Machine-learning estimates for known or invented materials:

Calculations on Na7O2Br3 in I4/mmm with ML-hybrid DFT (HSE06) yield a predicted band gap of 3.37 eV. Calculations on Ba₂Ca₄Si₃Sn₃N₁₂ in Pc, no. 7 with ML-hybrid DFT (HSE06) yield a predicted band gap of 3.28 eV. Calculations on Y3CuS2 in Immm with ML-hybrid DFT (HSE06) yield a predicted band gap of 0.00 eV. Calculations on Pb₂Bi₃SnV₃Li₃ in F4̄3m, no. 216 with ML-hybrid DFT (HSE06) yield a predicted band gap of 0.10 eV. With ML-hybrid DFT (HSE06), we obtain for Cs₅K₃Po₃Pt in Pmn2₁, no. 31 a predicted band gap of 1.84 eV. With ML-hybrid DFT (HSE06), we obtain for Sr3Ga2O6 in P-1 a predicted band gap of 4.47 eV. Calculations on C₂H₆MgO₆ in Pbca, no. 61 with ML-hybrid DFT (HSE06) yield a predicted band gap of 7.07 eV. Calculations on Sr₂BeRe₃H₃₀C₆O₂₄ in Cc, no. 9 with ML-hybrid DFT (HSE06) yield a predicted band gap of 2.23 eV. Calculations on OsBeGe in Fdd2 with ML-hybrid DFT (HSE06) yield a predicted band gap of 1.28 eV. With ML-hybrid DFT (HSE06), we obtain for C11H10BrCrN3O2 in P-1 a predicted band gap of 3.13 eV. Calculations on Ge₂TeSe in R3̄m, no. 166 with ML-G0W0 with spin-orbit coupling yield a predicted band gap of 0.30 eV. Calculations on InBi₂S₃ in P3̄m1, no. 164 with ML-hybrid DFT (HSE06) yield a predicted band gap of 0.00 eV. Calculations on SnInNaTe₃ in P3m1, no. 156 with ML-hybrid DFT (HSE06) yield a predicted band gap of 0.09 eV. With ML-hybrid DFT (HSE06), we obtain for Y₂LaBO₆ in Cmc2₁, no. 36 a predicted band gap of 5.82 eV. With ML-HSE06 with spin-orbit coupling, we obtain for AlGaNiS₄ in P4₁22, no. 91 a predicted band gap of 2.53 eV. With ML-hybrid DFT (HSE06), we obtain for WInF₇ in P2₁/c, no. 14 a predicted band gap of 3.15 eV.